1. TiRu(110) (Pm-3m) deposited on barium titanate (100) (P4mm): ML-r2SCAN+rVV10 with HSE06 band edges (remark: this method failed a lab check) electron barrier 0.2 eV